Within ML-r²SCAN+rVV10, V3CF (Pm-3m, #221) is found to have a density of 5.73 g/cm3. Within ML-r2SCAN, NbNi2Sb (P6_3/mmc, #194) is found to have a density of 9.2 g/cm3. RuY3La (P-1, #2) was studied in ML-r2SCAN, where its density equals 5.54 g/cm3. Al2Mg4Ca (P4_2/mnm, #136) was studied in ML-r2SCAN, where its density equals 2.00 g/cm3. Within ML-r²SCAN+rVV10, La2SbN (P4/nmm, #129) is found to have a density of 6.26 g/cm3. Sn3Zn6Mg2 (P-62m, #189) was studied in ML-r2SCAN, where its density equals 6.00 g/cm3. Within ML-r²SCAN+U, RaCdMo2O8 (Cc) is found to have a density of 5.52 g/cm3. AlIr2La2 (C2/c, #15) was studied in ML-PBEsol, where its density equals 10.6 g/cm3.